Read every value below as a machine-learned estimate of what the stated method would give, not as a calculation or measurement. Some random noise has been added.

The best-site segregation energy (interface minus semiconductor interior) obtained with ML-predicted r2SCAN for an interstitial niobium atom at the interface between Au (fcc) and Ge(111) (remark: an idealized interface) is -2.2 eV.
Turning to the Ru(0001)-on-SiO₂(101) (α-cristobalite structure) interface carrying 12.2 atoms of chlorine per square nanometre (remark: this method failed a lab check: a work of adhesion's change between two substrates), the ML-predicted r2SCAN+rVV10 work of adhesion (energy per area to part the interface into relaxed surfaces, leaving the impurity where the energy is lower) amounts to 0.2 J/m².
For ZrO2-terminated BaZrO₃(001) (cubic perovskite structure) covered first with 9.5 chlorine atoms per square nanometre and then with Cu(111) (remark: this method failed a lab check: a work of adhesion's change between two substrates), the work of separation after relaxation at the ML-predicted r2SCAN+rVV10 level of theory is 0.71 J/m².
ML-predicted HSE06 | the complex formed by a boron interstitial and a tungsten interstitial in tetragonal HfSiO4 (I4_1/amd, No. 141) | binding energy (positive if they attract) (between neutral defects) | 1.28 eV
